Properties predicted by machine learning.

| Compound | Symmetry | Theory | Static dielectric constant |
|---|---|---|---|
| copper tetraborate (CuB4O7) | No. 63 | ML-r²SCAN and HSE06 | 7 |
| Mg3Fe2O7 | Cmc21 | ML-r²SCAN+U and HSE06 | 23 |
| Sr2Y2Se5 | No. 63 | ML-r²SCAN and r²SCAN+rVV10 | 14 |
| Li3Mn(PtO3)(RuO4) | No. 11 | ML-r²SCAN+U and HSE06 | 16 |